Surrogate-model predictions

4H-SiC (space group P63mc), Ti on Si's site next to interstitial Cr / surrogate HSE06 (remark: shallow levels aren't counted) / trap level E_t − E_v (2+/+): 0.95 eV
monoclinic hafnium dioxide, interstitial palladium (Pd_{i}) diffusion, q = 0 / ML-predicted HSE06 / migration barrier: 2.32 eV
2H-tungsten disulphide, manganese–vacancy complex (Mn_{W}–V_{W}) / ML-HSE06 (remark: shallow levels aren't counted) / trap level E_t − E_v (0/-): 0.27 eV
baddeleyite (zirconium oxide), nitrogen–zinc complex (N_{O}–Zn_{Zr}) / surrogate HSE06 (remark: shallow levels aren't counted) / trap depth E_c − E_t (6+/5+): 5.11 eV
zinc-blende GaP (space group F-43m), Y on Ga's site next to interstitial H / ML-estimated HSE06 / E_b for Y_{Ga}× + H_{i}′ ⇌ (Y_{Ga}-H_{i})′ (energy cost of separating the pair): 0.37 eV
ordered Hf0.5Zr0.5O2 (space group Pc, #7), nitrogen–zinc complex (N_{O}–Zn_{Hf}), an ordered alloy / surrogate HSE06 / E_b for neutral defects (energy cost of separating the pair): 3.18 eV
zincblende Si0.5Ge0.5, palladium–antimony complex (Pd_{Ge}–Sb_{Ge}), an ordered alloy / surrogate HSE06 (remark: shallow levels aren't counted) / trap depth E_c − E_t (0/-): 0.34 eV
theta-aluminium oxide, iron interstitial defect complexed with a vanadium interstitial defect / ML-estimated HSE06 (remark: shallow levels aren't counted) / trap level E_t − E_v (2+/+): 3.67 eV
C (space group Fd-3m), Bi on C's site next to interstitial O / ML-predicted HSE06 / E_b for E_F = E_v + E_g/2 (energy cost of separating the pair): 1.13 eV
wurtzite zinc(II) oxide (space group P63mc, #186), magnesium–fluorine complex (Mg_{Zn}–F_{i}) / ML-estimated HSE06 / E_b for p-type limit, E_F = E_v (energy cost of separating the pair): 0.23 eV
α-gallium(III) nitride, arsenic–oxygen complex (As_{Ga}–O_{N}) / surrogate HSE06 / E_b for As_{Ga}× + O_{N}• ⇌ (As_{Ga}-O_{N})• (energy cost of separating the pair): 0.88 eV
α-SnO (space group P4/nmm), Br on O's site next to Si on O's site / ML-predicted HSE06 / E_b for neutral defects (energy cost of separating the pair): 0.4 eV
rutile germanium oxide, interstitial phosphorus (P_{i}) diffusion, q = +1 / surrogate r2SCAN / migration barrier: 1.49 eV
zincblende boron monoarsenide, interstitial niobium (Nb_{i}) diffusion, q = +1 / estimated HSE06 / migration barrier: 2.79 eV
2H-tungsten(IV) selenide, manganese–silicon complex (Mn_{W}–Si_{Se}) / estimated HSE06 / E_b for neutral defects (energy cost of separating the pair): 0.76 eV
hexagonal lanthanum(III) oxide, V_{O}-mediated Te_{O} diffusion, q = +2 / ML-predicted r2SCAN / migration barrier: 2.27 eV
zincblende gallium(III) arsenide (space group F-43m, #216), iron–silicon complex (Fe_{Ga}–Si_{As}) / surrogate HSE06 / E_b for Fe_{Ga}× + Si_{As}′ ⇌ (Fe_{Ga}-Si_{As})′ (energy cost of separating the pair): 0.09 eV
YF3 (space group Pnma), Be migration by the interstitial mechanism, orthorhombic, charge +2 / ML-estimated HSE06 / migration barrier: 0.86 eV
alpha-quartz silicon dioxide, carbon–scandium complex (C_{O}–Sc_{Si}) / surrogate HSE06 (remark: shallow levels aren't counted) / trap level E_t − E_v (2-/3-): 6.14 eV
wurtzite BeO (space group P63mc), Lu on Be's site next to Zr on Be's site / ML-predicted HSE06 / E_b for Lu_{Be}′ + Zr_{Be}′ ⇌ (Lu_{Be}-Zr_{Be})′′ (energy cost of separating the pair): 2.41 eV
diamond-cubic germanium, interstitial phosphorus (P_{i}) diffusion, q = +3 / ML-estimated r2SCAN / migration barrier: 1.17 eV
zinc-blende ZnS (space group F-43m), Ge on Zn's site next to Mg on Zn's site / estimated HSE06 / E_b for Ge_{Zn}•• + Mg_{Zn}× ⇌ (Ge_{Zn}-Mg_{Zn})•• (energy cost of separating the pair): 0.1 eV
zincblende zinc telluride, interstitial iron (Fe_{i}) diffusion, q = +2 / estimated r2SCAN / migration barrier: 0.59 eV
rutile SnO2 (space group P42/mnm), Ca on Sn's site next to Zn on Sn's site / ML-predicted HSE06 / E_b for Ca_{Sn}× + Zn_{Sn}• ⇌ (Ca_{Sn}-Zn_{Sn})• (energy cost of separating the pair): 1.41 eV
wurtzite AlN (space group P63mc), Sc on Al's site next to Y on Al's site / ML-predicted HSE06 (remark: shallow levels aren't counted) / trap level E_t − E_v (+/0): 0.17 eV
beta-gallia (space group C2/m, #12), rhenium–titanium complex (Re_{Ga}–Ti_{Ga}) / estimated HSE06 / E_b for neutral defects (energy cost of separating the pair): 0.05 eV
diamond cubic elemental silicon (space group Fd-3m, #227), chlorine–cobalt complex (Cl_{i}–Co_{i}) / surrogate HSE06 (remark: shallow levels aren't counted) / trap level E_t − E_v (+/0): 0.67 eV
bixbyite yttrium(III) oxide, gallium–zirconium complex (Ga_{Y}–Zr_{Y}) / surrogate HSE06 / E_b for E_F = E_v + E_g/2 (energy cost of separating the pair): 0.23 eV
2H-molybdenum(IV) sulfide, arsenic–oxygen complex (As_{S}–O_{i}) / ML-predicted HSE06 / E_b for E_F = E_v + E_g/2 (energy cost of separating the pair): 0.03 eV
indium gallium zinc oxide (space group P2/m, #10), tungsten–chromium complex (W_{Ga}–Cr_{i}), an ordered alloy / ML-estimated HSE06 / E_b for W_{Ga}••• + Cr_{i}•• ⇌ (W_{Ga}-Cr_{i})••••• (energy cost of separating the pair): -1.48 eV
BN (space group F-43m), Co migration by the interstitial mechanism, zinc-blende, charge +2 / ML-predicted HSE06 / migration barrier: 1.46 eV